{"formula": "film of α-MoB (001) on cubic CdF2 (110)", "xc": "ML-r2SCAN+rVV10", "remark": "this method failed a lab check", "work of separation (WoS) [J/m²]": 1.19}
{"formula": "Cr (110) coating on PbO (001) (litharge type)", "xc": "ML-r2SCAN+rVV10 with HSE06 band edges", "electron barrier height [eV]": 0.54}
{"formula": "Mg19TiAl11GeIr3", "sg": "P4_2/m", "xc": "ML-r²SCAN", "ΔEf [eV/atom]": -0.21}
{"formula": "BeZn15(0001) slab", "sg": "P-6m2", "xc": "ML-GGA-PBEsol", "surface formation energy [J/m²]": 0.68}